Estimates for ideal, clean interfaces

{"formula": "Fm-3m Au(100) on Pmmn Cu3Al(001)", "xc": "surrogate r²SCAN+rVV10", "work of separation [J/m²]": 2.72}
{"formula": "P63/mmc Ti3AlC2(0001) on Fm-3m Rh2P(111)", "xc": "surrogate r²SCAN+rVV10", "work of separation [J/m²]": 4.4}
{"formula": "Cmcm YGe3(010) on F-43m CdS(110)", "xc": "surrogate r²SCAN+rVV10", "remark": "this method failed a lab check: work of separation", "work of separation [J/m²]": 1.43}
{"formula": "Ir2P(100)/ScNi2(100) junction", "xc": "surrogate r²SCAN+rVV10", "work of separation [J/m²]": 4.69}